crystal & symmetry & method & plasma frequency [eV] \\
\hline
Sn₃Ag₄Ga₃La₂ & #187 & ML-r²SCAN & 3.51 \\
Ni₁₄FeIn₁₅Y₆ & #146 & ML-r²SCAN & 2.34 \\